Machine-learning estimates for real and hypothetical materials (not simulated directly):

crystal, symmetry, case, method, remark, result
Ti3CoTa2Ca3, "P-62m, hexagonal", -, ML-r2SCAN meta-GGA, -, predicted band gap 0.00 eV
C14H19IN2, P-1, -, "ML-r2SCAN, over all directions", -, mean electron effective mass 6.6 m_e
bilayer GeTi2, -, -, ML-r2SCAN+rVV10, this method failed a lab check, work of separation 0.411 J/m²
Mn5Fe5Ga2, "Cm, monoclinic", (100) surface plane, ML-RPBE, -, adsorption energy of C by RPBE 1.18 eV
melt-quenched amorphous Hf0.47Zr0.3La0.2Y0.03Ox, -, -, ML-r2SCAN+rVV10, a learned potential made the glass, formation energy -3.74 eV/atom
Li2Sr2Zn15, "R-3m, rhombohedral", (10-11) surface plane, ML-r2SCAN meta-GGA, -, work function 3.32 eV
GaOCl, "P4_2/m, tetragonal", at a temperature of 300 K, ML-r2SCAN+U, -, isotopically pure lattice thermal conductivity 4.3 W/(m K)
AlGe3Ir5Pd5, "Pm, monoclinic", -, ML-r2SCAN meta-GGA, -, bulk modulus 221 GPa
BaCaCu2P4S8, "P2_12_12, orthorhombic", -, ML-HSE06 hybrid DFT, -, predicted band gap 2.72 eV
Zn5Ga2S8, "C2, monoclinic", -, ML-r2SCAN meta-GGA, -, electronic permittivity by r2SCAN 5.49
PoBi2Te2Se3O2, "C2/m, monoclinic", -, ML-r2SCAN+rVV10, -, bulk modulus 35.9 GPa
ZnS0.625Te0.375/Al0.875Ga0.125As heterojunction on a (001) Si substrate, -, -, ML-HSE06 with spin–orbit coupling, this method failed a lab check, hole barrier from the first layer into the second -0.06 eV
melt-quenched amorphous Zr0.89P0.11Ox, -, -, ML-r2SCAN+rVV10, a learned potential made the glass, Young's modulus 125 GPa
Sr3In6CuIr2, "R-3m, rhombohedral", "V_{Sr}× center, Sr-rich regime", ML-r2SCAN meta-GGA, -, formation energy 2.07 eV
Ti5Ge3 on top of indium phosphide (001), -, -, ML-r2SCAN meta-GGA, -, interface energy -0.04 J/m²
ZnInGaS2Se2, "P1, triclinic", -, ML-r2SCAN+rVV10, -, shear modulus 23.7 GPa
GaSn3Ge6Pt3, P42/ncm, -, ML-r2SCAN meta-GGA, -, plasma frequency 3.84 eV
Cr, Im-3m, dilute Sn solute, ML-r2SCAN meta-GGA, -, heat of solution from its element 1.06 eV
amorphous Se26Te74, -, -, ML-HSE06 hybrid DFT, a learned potential made the glass, predicted gap without tail states 1.19 eV
a-Y0.48Fe0.46Al0.06, -, -, ML-r2SCAN meta-GGA, a learned potential made the glass, density 5.24 g/cm³
NpP2BrO8, "P-1, triclinic", -, ML-r2SCAN meta-GGA, -, shear modulus 20.6 GPa
Ba(NH2)2, "I4_1/amd, tetragonal", "(001) surface plane, from the bulk band edges", ML-HSE06 hybrid DFT, -, ionization energy 4.81 eV
Ag, -, Ga in dilute solid solution, ML-r2SCAN meta-GGA, -, heat of solution from its element -0.03 eV
Li2Mn14TePdSe17, Cmce, -, "ML-r2SCAN+rVV10, quasi-harmonic to first order", -, mean linear thermal expansion at 300 K by r2SCAN 14.3 10⁻⁶/K
monoclinic bismuth vanadate (010) with a cubic PtAl(100) overlayer, -, -, ML-r2SCAN+rVV10, this method failed a lab check, work of separation 1.28 J/m²
Si0.25Ge0.75/In0.5Ga0.5As0.0625P0.9375 heterojunction on a (001) Ge substrate, -, -, ML-HSE06 with spin–orbit coupling, this method failed a lab check, electron barrier from the first layer into the second 0.16 eV
Cmcm YSi(010) on I4/mmm Na3PaF8(001), -, -, ML-r2SCAN+rVV10 with HSE06 band edges, this method failed a lab check, electron barrier 0.51 eV
Mn15CrO32, "C2/m, monoclinic", -, ML-r2SCAN+U, -, bulk modulus 96 GPa
MgSiO3, "R-3, rhombohedral", Ni_{Mg} center, ML-HSE06 hybrid DFT, further charges may be stable, transition level above valence band (0/-1) 6.06 eV
P42/mnm RuO2(100) on Fd-3m Ag2MoO4(110), -, -, ML-r2SCAN+rVV10 with HSE06 band edges, this method failed a lab check, electron barrier 2.12 eV
melt-quenched amorphous Se0.85As0.08B0.07, -, -, an ML model of a learned potential, -, density 4.00 g/cm³
Ga4AsP3, P-43m, Mn on Ga's site, ML-HSE06 hybrid DFT, further charges may be stable, transition level above valence band (0/-1) 0.21 eV